# Machine-learning estimates for materials that may not exist (not first-principles results)

Within ML-r²SCAN, Hf3Rh4Cu [R-3m] is found to have a mean interband ε″ (800–2500 nm) of 28.

Within ML-r²SCAN, Mn2ZnCoGe2 [P-3m1] is found to have a mean interband ε″ (800–2500 nm) of 27.

Within ML-r²SCAN, Y2Sn3NiAl2 [P3m1] is found to have a mean interband ε″ (800–2500 nm) of 27.

Within ML-r²SCAN, La3Ta4 [I4/mmm] is found to have a mean interband ε″ (800–2500 nm) of 51.

HfPt5Al [P4/mmm] was studied in ML-r²SCAN, where its mean interband ε″ (800–2500 nm) equals 14.

PbSn2Te4 [R-3m] was studied in ML-r²SCAN, where its mean interband ε″ (800–2500 nm) equals 18.

Hf2SeTe2 [Immm] was studied in ML-r²SCAN, where its mean interband ε″ (800–2500 nm) equals 9.

Within ML-r²SCAN, La3Co2Rh2As4 [P-3m1] is found to have a mean interband ε″ (800–2500 nm) of 25.